Estimates, from a fitted model

Among its properties, CaFeSe₂O₆ has an ML-estimated atomic volume of 14.36 Å³.
Among its properties, CsCeZnO₃ has an ML-estimated atomic volume of 18.01 Å³.
Among its properties, Sr₈MnCo₄Te₃O₂₄ has an ML-estimated atomic volume of 12.82 Å³.
Among its properties, Ca₂Te₄AsHO₁₃ has an ML-estimated atomic volume of 15.14 Å³.
Among its properties, CoPd₂H₂₀O₆N₂F₈ has an ML-estimated atomic volume of 8.31 Å³.
Among its properties, TbInSn2 has an ML-estimated atomic volume of 24.3 Å³.
Among its properties, MnTl₂GeSe₄ has an ML-estimated atomic volume of 27.0 Å³.